# Predictions of a model fitted to DFT for real and hypothetical materials (not calculations)

crystal, space group, theory, predicted band gap [eV]
AgNbSe2 (silver niobium selenide), "Cm, no. 8", ML-r2SCAN+rVV10, 0.0